Machine-learning estimates, not calculations

CuAu-I ordered InGaAs2 (P-4m2), (C_i + Ti_In) complex, ordered alloy by ML-estimated HSE06 -> complex binding energy for Ti_In (q = +1) + C_i (q = 0) → (Ti_In-C_i) (q = +1) (positive means attraction) 0.49 eV
cubic BAs (F-43m), (Y_B + Sn_B) complex by estimated HSE06 -> complex binding energy for Sn_B (q = +1) + Y_B (q = 0) → (Sn_B-Y_B) (q = +1) (positive means attraction) -0.14 eV
diamond cubic Si (Fd-3m), Ca on Si's site next to interstitial C by estimated HSE06 -> complex binding energy for Ca_Si (q = 0) + C_i (q = 0) → (Ca_Si-C_i) (q = 0) (positive means attraction) 1.74 eV
β-Si3N4 (P6_3/m), (Ga_Si + Al_Si) complex by ML-estimated HSE06 -> complex binding energy for Al_Si (q = -1) + Ga_Si (q = -1) → (Al_Si-Ga_Si) (q = -2) (positive means attraction) -0.74 eV
C (Fd-3m), (Li_i + Ag_C) complex by estimated HSE06 -> complex binding energy for neutral pair from neutral constituents (positive means attraction) 6.29 eV
c-In2O3, (Sn_In + Ca_In) complex by estimated HSE06 -> complex binding energy for Ca_In (q = 0) + Sn_In (q = +1) → (Ca_In-Sn_In) (q = +1) (positive means attraction) 0.22 eV
baddeleyite-type HfO2, (Cr_i + Nb_Hf) complex by ML-HSE06 -> complex binding energy for Nb_Hf (q = +1) + Cr_i (q = +3) → (Nb_Hf-Cr_i) (q = +4) (positive means attraction) -0.53 eV
GaN, (Fe_i + Al_Ga) complex by ML-predicted HSE06 -> complex binding energy for Al_Ga (q = 0) + Fe_i (q = +1) → (Al_Ga-Fe_i) (q = +1) (positive means attraction) 0 eV
cubic Sc2O3 (Ia-3), (Zr_Sc + In_Sc) complex by ML-predicted HSE06 -> complex binding energy for neutral pair from neutral constituents (positive means attraction) 0.13 eV
α-quartz SiO2, (F_O + Ca_Si) complex by ML-predicted HSE06 -> complex binding energy for Ca_Si (q = 0) + F_O (q = +1) → (Ca_Si-F_O) (q = +1) (positive means attraction) 2.34 eV
zircon-type ZrSiO4, (Fe_Si + Cl_O) complex by estimated HSE06 -> complex binding energy for Fermi energy at the valence band edge (positive means attraction) 0.29 eV
hexagonal La2O3 (P-3m1), Ni on La's site next to a vacancy of La by surrogate HSE06 -> complex binding energy for Fermi energy at the conduction band edge (positive means attraction) -0.57 eV
diamond-cubic Ge (Fd-3m), Pd on Ge's site next to interstitial F by ML-predicted HSE06 -> complex binding energy for Pd_Ge (q = 0) + F_i (q = -1) → (Pd_Ge-F_i) (q = -1) (positive means attraction) 0.51 eV
AlN, (Zr_Al + Sc_Al) complex by ML-HSE06 -> complex binding energy for Sc_Al (q = 0) + Zr_Al (q = 0) → (Sc_Al-Zr_Al) (q = 0) (positive means attraction) 0.35 eV
BN (F-43m), (Ti_B + Hf_B) complex by ML-predicted HSE06 -> complex binding energy for Fermi energy at mid-gap (positive means attraction) -0.29 eV
monoclinic Ga2O3, (Mo_Ga + Cl_O) complex by ML-estimated HSE06 -> complex binding energy for Cl_O (q = +1) + Mo_Ga (q = 0) → (Cl_O-Mo_Ga) (q = +1) (positive means attraction) 0.02 eV